Estimates for ideal, clean interfaces

Crystal & Method & Remark & Work of separation [J m-2] \\
\hline
hexagonal Ti$_{2}$GaC (0001) grown on cubic CeO$_{2}$ (110) & surrogate r2SCAN+rVV10 & this method failed a lab check: work of separation & 3.69 \\